Surrogate-model predictions for possibly hypothetical materials (not calculations):

## orthorhombic Ag3Al3Ir8Sn5Ta8 in Pmm2
ML-r²SCAN results
ε∞ (r2SCAN): 18

## tetragonal Ba3Mo2O7 in I4/mmm
ML-GGA-PBEsol results
estimated band gap Eg: 0.0 eV

## GaAl2Sb3 in Imm2, (312) surface
ML-r2SCAN+rVV10 results
E_surf: 0.8 J m⁻²

## rhombohedral Ir3MgO8 in R-3m
ML-HSE results
estimated band gap Eg: 0.0 eV

## Sc5NiTe2 in Pbam
ML-r²SCAN results
ωp: 1.8 eV

## orthorhombic AsNaNb2S8 in P2_12_12_1
ML-r²SCAN results
ΔHf: -0.8 eV/atom

## trigonal H8LiNa3Zn2 in P-3m1
ML-DD-RSH-CAM with spin-orbit coupling results
estimated band gap Eg: 6.6 eV

## monoclinic AlRu2Y in C2/m
ML-r²SCAN results
shear modulus μ: 51 GPa

## InGaAs (In content 37.5%)/InAlAs (In content 62.5%), (110) orientation, at the in-plane lattice constant of InP
ML-HSE06 + SOC results
remark: this method failed a lab check
VBO (first layer − the second layer): 0.2 eV

## orthorhombic LaS3Y in Pnma
ML-r²SCAN results
electronic contribution to the dielectric constant: 6.8

## hexagonal LiMg2Tc3Zr6 in P6_3/mmc
ML-r²SCAN results
bulk elastic modulus: 103 GPa

## KTaO3 in P4/mbm
ML-r²SCAN results
remark: without LO-TO splitting
maximum zone-center phonon frequency (no LO-TO splitting): 805 cm^-1